| Compound | Symmetry | Theory | Drude plasma energy ħΩ_p [eV] |
|---|---|---|---|
| CeMg3ZrCu14Si2 | P1, No. 1 | ML-r²SCAN | 2.8 |
| intermetallic Y2Sr3Ga4Bi | P-4m2, No. 115 | ML-r²SCAN | 2.4 |